ML-HSE gives CaTa2F12 (R3) an index of refraction of 1.414.

ML-r²SCAN gives MgPtAg2O4 (P2/m) an index of refraction of 2.70.

ML-r2SCAN+U and HSE06 predicts that FeV4O11 (P-1) has an index of refraction of 2.18.

ML-r²SCAN predicts that Sr2YNa5S6 (P63/mmc) has an index of refraction of 1.99.

ML-r2SCAN and r2SCAN+rVV10 gives La(SH)S (P21/m) an index of refraction of 2.20.

ML-HSE predicts that Zr2O(AsO4)2 (Cmce) has an index of refraction of 1.81.

ML-HSE gives PdGeI6 (Ibam) an index of refraction of 2.39.

ML-HSE gives La2Ti2O5S2 (I4/mmm) an index of refraction of 2.38.

ML-r2SCAN and r2SCAN+rVV10 gives GaAsS3 (Cmc21) an index of refraction of 2.97.

ML-HSE gives Sc2MnS4 (Fd-3m) an index of refraction of 2.43.

ML-r²SCAN predicts that K3LaAs2 (P-3m1) has an index of refraction of 2.58.

ML-HSE gives RbBi(SCeN)4 (P21212) an index of refraction of 2.86.

ML-HSE predicts that SrLaKO3 (C2/m) has an index of refraction of 1.82.

ML-r2SCAN and r2SCAN+rVV10 gives AgCaInSe3 (Cm) an index of refraction of 2.55.

ML-HSE predicts that Ag3Er3TiS8 (R-3m) has an index of refraction of 2.63.